Neural-network predictions for real and hypothetical materials (not calculations)

When the Mg(101̄0)–monolayer HfS₂ interface is calculated with ML-r²SCAN+rVV10 with HSE06 band edges (remark: this method failed a lab check), the E_c − E_F at the interface is 0.25 eV. When the TaN(100)–monolayer PdSe₂ interface is calculated with ML-r²SCAN+rVV10 with HSE06 band edges (remark: this method failed a lab check), the E_c − E_F at the interface is 0.98 eV. When the Bi(011̄2)–monolayer HfS₂ interface is calculated with ML-r²SCAN+rVV10 with HSE06 band edges (remark: this method failed a lab check), the E_c − E_F at the interface is 0.26 eV. We ran ML-r²SCAN+rVV10 with HSE06 band edges on the Zn(101̄0)–monolayer PtS₂ interface (remark: this method failed a lab check) and found that its E_c − E_F at the interface is 0.78 eV. We ran ML-r²SCAN+rVV10 with HSE06 band edges on monolayer PtSe2 on Ru(11-20) (remark: this method failed a lab check) and found that its E_c − E_F at the interface is 1.53 eV. We ran ML-r²SCAN+rVV10 with HSE06 band edges on the Pt(100)–monolayer antimonene interface (remark: this method failed a lab check) and found that its E_c − E_F at the interface is 0.99 eV. When monolayer PbI2 on Ta2Se is calculated with ML-r²SCAN+rVV10 with HSE06 band edges (remark: this method failed a lab check), the E_c − E_F at the interface is -0.31 eV. We ran ML-r²SCAN+rVV10 with HSE06 band edges on the Hf(0001)–monolayer GaTe interface (remark: this method failed a lab check) and found that its E_c − E_F at the interface is 0.73 eV. We ran ML-r²SCAN+rVV10 with HSE06 band edges on the PtTe–monolayer GeSe interface (remark: this method failed a lab check) and found that its E_c − E_F at the interface is 1.42 eV. We ran ML-r²SCAN+rVV10 with HSE06 band edges on the Sc(0001)–monolayer h-BN interface (remark: this method failed a lab check) and found that its E_c − E_F at the interface is 1.57 eV. We ran ML-r²SCAN+rVV10 with HSE06 band edges on the Ir(100)–monolayer WSSe (Se side down) interface (remark: this method failed a lab check) and found that its E_c − E_F at the interface is 1.12 eV. When the Ag(111)–monolayer GeS interface is calculated with ML-r²SCAN+rVV10 with HSE06 band edges (remark: this method failed a lab check), the E_c − E_F at the interface is 0.90 eV. We ran ML-r²SCAN+rVV10 with HSE06 band edges on the VN(100)–monolayer BiOI interface (remark: this method failed a lab check) and found that its E_c − E_F at the interface is -0.51 eV. We ran ML-r²SCAN+rVV10 with HSE06 band edges on the W(110)–monolayer BiOI interface (remark: this method failed a lab check) and found that its E_c − E_F at the interface is -0.61 eV. When the Au(100)–monolayer BiOI interface is calculated with ML-r²SCAN+rVV10 with HSE06 band edges (remark: this method failed a lab check), the E_c − E_F at the interface is -0.31 eV. We ran ML-r²SCAN+rVV10 with HSE06 band edges on monolayer SnS on ZrSiS (remark: this method failed a lab check) and found that its E_c − E_F at the interface is 1.63 eV. We ran ML-r²SCAN+rVV10 with HSE06 band edges on the Ni(100)–monolayer MoSSe (Se side down) interface (remark: this method failed a lab check) and found that its E_c − E_F at the interface is 0.94 eV. When the AuIn₂(111)–monolayer WS₂ interface is calculated with ML-r²SCAN+rVV10 with HSE06 band edges (remark: this method failed a lab check), the E_c − E_F at the interface is 0.56 eV. We ran ML-r²SCAN+rVV10 with HSE06 band edges on the Os(0001)–monolayer TiS₃ interface (remark: this method failed a lab check) and found that its E_c − E_F at the interface is 0.05 eV. We ran ML-r²SCAN+rVV10 with HSE06 band edges on the Re(101̄0)–monolayer Bi₂Te₃ interface (remark: this method failed a lab check) and found that its E_c − E_F at the interface is -0.54 eV. When monolayer PdSe2 on 1T-TaSe2 is calculated with ML-r²SCAN+rVV10 with HSE06 band edges (remark: this method failed a lab check), the E_c − E_F at the interface is 1.29 eV. When the Nb₂CS₂–monolayer PdS₂ interface is calculated with ML-r²SCAN+rVV10 with HSE06 band edges (remark: this method failed a lab check), the E_c − E_F at the interface is 1.51 eV. We ran ML-r²SCAN+rVV10 with HSE06 band edges on the Ti(112̄0)–monolayer Bi₂Se₃ interface (remark: this method failed a lab check) and found that its E_c − E_F at the interface is -0.49 eV. When the AuAl₂(111)–monolayer MoTe₂ interface is calculated with ML-r²SCAN+rVV10 with HSE06 band edges (remark: this method failed a lab check), the E_c − E_F at the interface is 0.54 eV.